Machine-learning estimates, not calculations

formula; space group; system; theory; remark; result
zircon-type ZrSiO4; -; antimony–carbon defect pair (Sb(Zr)–C(i)); ML-predicted DFT-HSE06; shallow levels aren't counted; transition level ε(2+/3+) measured from the VBM 2.69 eV
h-BN; P63/mmc, no. 194; aluminum–oxygen defect pair (Al(B)–O(N)); estimated DFT-HSE06; shallow levels aren't counted; transition level ε(0/+) measured from the VBM 3.58 eV
bulk 2H-WS2; P63/mmc, no. 194; diffusion of interstitial beryllium, doubly positive; estimated DFT-r2SCAN; -; migration barrier 0.6 eV
4H-SiC; -; magnesium–antimony defect pair (Mg(Si)–Sb(Si)); ML-estimated DFT-HSE06; -; binding energy Eb (positive means attraction) for (Mg(Si)–Sb(Si))• formed from Mg(Si)× + Sb(Si)• 0.12 eV
β-Si3N4; P63/m, no. 176; diffusion of interstitial palladium, singly positive; ML-predicted DFT-r2SCAN; -; migration barrier 0.26 eV
monoclinic ZrO2; -; niobium–sodium defect pair (Nb(Zr)–Na(i)); ML-predicted DFT-HSE06; -; binding energy Eb (positive means attraction) for (Nb(Zr)–Na(i))• formed from Nb(Zr)× + Na(i)• 0.18 eV
α-Al2O3; R-3c, no. 167; silicon–potassium defect pair (Si(O)–K(i)); ML-estimated DFT-HSE06; -; binding energy Eb (positive means attraction) for Fermi level in the middle of the gap 0.77 eV
gallium nitride (GaN); -; manganese–yttrium defect pair (Mn(Ga)–Y(Ga)); ML-estimated DFT-HSE06; shallow levels aren't counted; transition level ε(+/2+) measured from the VBM 0.39 eV